Surrogate-model predictions

estimated HSE06 run on β-silicon nitride, Sb–Si defect pair (SbSi–SiN) (remark: shallow levels aren't counted) finished: charge-state transition level (+3/+2) referenced to the VBM = 0.45 eV
ML-estimated HSE06 run on diamond cubic Si (Fd-3m), As on Si's site next to interstitial Li (remark: shallow levels aren't counted) finished: charge-state transition level (+2/0) referenced to the VBM = 0.89 eV
surrogate HSE06 run on corundum (alumina), Cl–O defect pair (Cl_i–O_i) (remark: shallow levels aren't counted) finished: charge-state transition level (+2/+1) referenced to the VBM = 0.89 eV
ML-estimated HSE06 run on 2H-aluminum nitride, Be–Na defect pair (Be_Al–Na_i) (remark: shallow levels aren't counted) finished: charge-state transition level (+1/0) referenced to the VBM = 0.38 eV
surrogate HSE06 run on magnesium oxide (MgO) (Fm-3m, No. 225), Ag–C defect pair (AgMg–CO) (remark: shallow levels aren't counted) finished: charge-state transition level (-1/-2) referenced to the VBM = 4.13 eV
estimated HSE06 run on hexagonal lanthanum oxide, Mo–Nb defect pair (MoLa–NbLa) (remark: shallow levels aren't counted) finished: charge-state transition level (+1/0) referenced to the VBM = 3.84 eV
ML-HSE06 run on HZO (HfZrO4) (Pc, No. 7), Cu–Mn defect pair (CuZr–MnHf), an ordered alloy (remark: shallow levels aren't counted) finished: charge-state transition level (-5/-6) referenced to the VBM = 5.23 eV
ML-estimated HSE06 run on monoclinic ZrO2 (P21/c), vacancy of Zr next to interstitial K (remark: shallow levels aren't counted) finished: charge-state transition level (-1/-3) referenced to the VBM = 1.88 eV